Machine-learning estimates, not calculations

We ran ML-estimated HSE06 on the As_{O}-Re_{Zr} associate in HfZrO4 (Pc, #7) (ordered alloy structure) (remark: shallow levels aren't counted) and found that its (+1/+2) CTL above the VBM is 2.88 eV.
We ran surrogate HSE06 on the Hf_{B}-Si_{B} associate in h-BN (P6_3/mmc, #194) (remark: shallow levels aren't counted) and found that its (-1/0) CTL above the VBM is 4.53 eV.